La2Tl2V6GeBi4 (space group P63/mmc) was studied in ML-r²SCAN, where its magnetic moment equals 0.000 μB/atom.
Ca(N3)F (space group P-6m2) was studied in ML-PBE0, where its magnetic moment equals 0.000 μB/atom.